# Predictions of a model fitted to DFT for materials that may not exist (not simulated directly)

crystal  space group  case  method  remark  transition level ε(+1/0) measured from the VBM [eV]
CdIn₂S₄  Imma, no. 74  S self-interstitial  ML-r²SCAN+rVV10 with HSE06 band edges  further charges may be stable  0.7
La₃AlO₆  Cmc2₁, no. 36  substitutional Cl on the O site  ML-HSE06 hybrid DFT  further charges may be stable  5.1
Sr₃SnOSe₄  Cmc2₁, no. 36  substitutional Cu on the O site  ML-HSE06 hybrid DFT  further charges may be stable  1.5
Hg₄BeSe₅  I4̄, no. 82  H interstitial defect  ML-DD-RSH-CAM  further charges may be stable  0.8
La₃₁InO₃₂Se₈S₁₆  Cmm2, no. 35  O self-interstitial  ML-DD-RSH-CAM  further charges may be stable  0.7
ordered Mg₀.₅Zn₀.₅S  Pmn2₁, no. 31  Zn-on-S antisite  ML-HSE06 hybrid DFT  further charges may be stable  2.4
LuTaO₄  P2/c, no. 13  substitutional F on the O site  ML-r²SCAN with HSE06 band edges  further charges may be stable  4.6
Lu2O3  Ia-3  O vacancy  ML-r²SCAN with HSE06 band edges  further charges may be stable  3.9
orthorhombic Ag₈GeS₆  -  Li interstitial defect  ML-r²SCAN with HSE06 band edges  further charges may be stable  1.5
Zn₂CdTe₃  Cc, no. 9  substitutional Fe on the Zn site  ML-HSE06 hybrid DFT  further charges may be stable  0.1
ZnGa2S4  P-1  interstitial Zn  ML-HSE06 hybrid DFT  further charges may be stable  2.3
GdMo₂SbO₉  C2/c, no. 15  vacant O site  ML-r²SCAN with HSE06 band edges  further charges may be stable  3.5
CaO  Fm3̄m, no. 225  vacant O site  ML-HSE06 hybrid DFT  further charges may be stable  3.9
MgAs4  P41212  Mg vacancy  ML-r²SCAN with HSE06 band edges  further charges may be stable  0.2
GeS₂  P4₂/nmc, no. 137  substitutional P on the S site  ML-HSE06 hybrid DFT  further charges may be stable  1.1
Tb₃ONSe₂  C2/m, no. 12  substitutional I on the Se site  ML-HSE06 hybrid DFT  further charges may be stable; 4f levels left out  2.9
Mg₂CdAsP  P6₃mc, no. 186  substitutional O on the As site  ML-r²SCAN+rVV10 with HSE06 band edges  further charges may be stable  1.2
BiSb₃S₉  P2₁/m, no. 11  substitutional Se on the Sb site  ML-HSE06 hybrid DFT  further charges may be stable  0.9
LiC₂O₂  C2/m, no. 12  substitutional N on the O site  ML-DD-RSH-CAM  further charges may be stable  1.9
Na₄ZrW₄O₁₆  C2/c, no. 15  O self-interstitial  ML-r²SCAN with HSE06 band edges  further charges may be stable  1.5
CsNaHfO₃  Cmcm, no. 63  vacant O site  ML-DD-RSH-CAM  further charges may be stable  5.2
BaLi₂GeSe₄  P3₁21, no. 152  substitutional vanadium on the Li site  ML-HSE06 hybrid DFT  further charges may be stable  2.2
KNdS2  R-3m  Br on S's site  ML-HSE06 hybrid DFT  further charges may be stable; 4f levels left out  3.1
C₄H₁₄N₂O₇S₂Zn  P1̄, no. 2  vacant Zn site  ML-DD-RSH-CAM  further charges may be stable  2.1
Zn5Se4S  R3m  Se on Zn's site  ML-r²SCAN with HSE06 band edges  further charges may be stable  0.5
LiScCoSb  F4̄3m, no. 216  Sc self-interstitial  ML-r²SCAN+rVV10 with HSE06 band edges  further charges may be stable  1.0
ZnMnSnO₄  Imma, no. 74  O self-interstitial  ML-r²SCAN with HSE06 band edges  further charges may be stable  0.5
Sr₄RhTaO₈  Cmmm, no. 65  substitutional Cl on the O site  ML-r²SCAN with HSE06 band edges  further charges may be stable  2.3
spinel Y₂MgSe₄  -  substitutional Zr on the Y site  ML-DD-RSH-CAM  further charges may be stable  2.2
Mg₄BeTe₅  I4̄, no. 82  Te-on-Mg antisite  ML-DD-RSH-CAM  further charges may be stable  1.0
MgBeSi₂As₄  I4̄, no. 82  vacant As site  ML-HSE06 hybrid DFT  further charges may be stable  0.6